Values estimated by a neural network (not first-principles results):

crystal  space group  method  CBM effective mass [m₀]
C$_{14}$H$_{11}$Cl$_2$N$_3$O$_2$  P$\bar{1}$, triclinic  ML-r²SCAN+rVV10  7.3